A fitted model's guesses for real and hypothetical materials

When the Sn_Ti + Ti_Sn antisite pair in C2 Sn1 Ti3 (space group P63/mmc, No. 194) (charge: 0) is calculated with ML-r2SCAN meta-GGA, the formation energy of a close antisite pair is 5.0 eV.
We ran ML-r2SCAN+rVV10 with HSE06 band edges on copper(111) bonded to lithium phosphate (010) and found that its E_c − E_F at the interface is 4.4 eV.
We ran ML-r2SCAN+rVV10 on the B3 Bi4 In1 Se16 Sr4 (201) surface (space group C2, No. 5) and found that its surface energy γ is 0.5 J m-2.
We ran ML-r2SCAN+rVV10 on As3 Nb3 O1 S8 Y8 (space group R-3m, No. 166) and found that its elastic shear modulus is 52 GPa.
We ran ML-r2SCAN meta-GGA on As1 B2 (space group Imma, No. 74) and found that its B_0 is 91 GPa.
When the Ga5 In1 Sr5 (20-23) surface (space group P-6m2, No. 187) is calculated with ML-r2SCAN meta-GGA, the surface energy γ is 0.7 J m-2.
We ran ML-r2SCAN with HSE06 band edges on Cr on Ga's site in Ga7BN8 (space group Cm) (remark: further charges may be stable) and found that its (+1/0) thermodynamic transition level above the valence band edge is 1.9 eV.
We ran ML-HSE06 hybrid DFT on Ca2 F21 Ga2 Ni4 Sc1 (space group P21/c, No. 14) and found that its high-frequency dielectric constant is 2.2.
We ran ML-r2SCAN+U and HSE06 on K3Tc2Ni3F23 (space group P42) and found that its high-frequency dielectric constant is 2.7.
We ran ML-r2SCAN+rVV10 on P6/mmm YCo5(0001) on P3221 SiO2(10-11), fit 2 (remark: this method failed a lab check) and found that its ideal work of separation (W_sep) is 2.8 J m-2.
When rhombohedral germanium telluride (11-20)/Al5C3N(0001) is calculated with ML-r2SCAN+rVV10 (remark: this method failed a lab check), the ideal work of separation (W_sep) is 0.4 J m-2.
We ran ML-r2SCAN meta-GGA on TaV2Sn (space group Pmm2) and found that its intraband plasma energy at the r2SCAN level is 2.2 eV.
When Cu1 F6 Fe1 K1 (space group Pnma, No. 62) is calculated with ML-r2SCAN+U, the estimated band gap is 2.4 eV.
We ran ML-HSE06, on the structure from r2SCAN on O6 Pb3 Sc2 (space group I4/mmm, No. 139) and found that its electronic contribution to the relative permittivity at the HSE06 level is 5.5.
We ran ML-r2SCAN+rVV10 with HSE06 band edges on a PrMg(100) contact to monoclinic alumina(100), lattice match 2 (remark: this method failed a lab check; 4f levels left out) and found that its E_c − E_F at the interface is 1.1 eV.
We ran ML-HSE06+SOC on Ge/Al0.875Ga0.125As0.9375Sb0.0625 on GaAs(110) (remark: this method failed a lab check) and found that its conduction-band offset (Al0.875Ga0.125As0.9375Sb0.0625 minus Ge) is 0.0 eV.
We ran ML-r2SCAN+rVV10 with HSE06 band edges on monolayer SnS on RuO2(110) (remark: this method failed a lab check) and found that its E_c − E_F at the interface is 1.2 eV.
When O8 P1 Sb1 Sc2 (space group I-4m2, No. 119) is calculated with ML-r2SCAN meta-GGA, the B_0 is 176 GPa.
When amorphous Si0.6Hf0.4O1.45N0.36 on monolayer MoS2 is calculated with ML-r2SCAN with hybrid band edges (remark: a learned potential made the glass; this method failed a lab check), the ΔE_c (barrier for electrons) is 2.3 eV.
When the (120) surface of PYO3 (space group Pmc21) is calculated with ML-r2SCAN meta-GGA, the ionisation energy is 5.4 eV.
When the (120) surface of Y2InSi2 (space group Pbam) is calculated with ML-r2SCAN meta-GGA, the workfunction is 3.7 eV.
When the Ti3Ir/gallium nitride (0001) metal-semiconductor junction is calculated with ML-r2SCAN meta-GGA, the interfacial energy per unit area (γ_int) is -1.1 J m-2.
When hafnium substituting for niobium (HfNb) in Au3 Nb1 Te4 (space group P-43m, No. 215) is calculated with ML-r2SCAN+rVV10 with HSE06 band edges (remark: further charges may be stable), the (0/-1) thermodynamic transition level above the valence band edge is 0.0 eV.
We ran an ML model of a learned potential on amorphous 78MgO-17.1Y2O3-4.9Sc2O3 (mol%) and found that its ρ_mass is 3.8 g/cm3.